The following values are all machine-learning estimates of the named functional's results, rather than calculations or measurements. Some random noise has been added.

If you need the association energy for neutral defects (positive = bound) for Pd on Hf's site next to interstitial Au in HfO2 (Pca21), ML-predicted DFT-HSE06 gives 3.3 eV.
[ML-predicted DFT-HSE06] The pair binding energy for a complex of a single As atom replacing S and a single Ru adatom at nearest-neighbour separation in ML WS2 (remark: all defects neutral) is about 2.2 eV.
Using ML-predicted DFT-HSE06, we find that the binding energy Eb for neutral pair from neutral constituents (energy released on pairing) for the B_i–Sc_i center in C-type Sc2O3 is about -0.31 eV.
For Ni_i-Sn_Si in HfO4Si (I4_1/amd), the binding energy of the complex for neutral defects (> 0 is attractive) at the ML-predicted DFT-HSE06 level of theory is 0.8 eV.
Note on Sb on B's site next to interstitial Mo in cubic BAs (F-43m): binding energy (neutral defects, energy cost of separating the pair) with ML-predicted DFT-HSE06 is about -0.36 eV.
The value we adopt for the ML-predicted DFT-HSE06 binding energy (positive if they attract) (between neutral defects) of the antimony–vacancy complex (Sb_N–V_N) in aluminium nitride is 1.3 eV.
Question: For Cr on Al's site next to Ga on La's site in rhombohedral LaAlO3 (R-3c), what is the binding energy E<sub>b</sub> for neutral defects (energy cost of separating the pair) in ML-predicted DFT-HSE06? Answer: 0.5 eV.
